Machine-learning estimates, not calculations

| crystal | functional | separation work [J/m2] |
|---|---|---|
| RuAl (100) deposited on YGe (001) | estimated r2SCAN+rVV10 | 4.2 |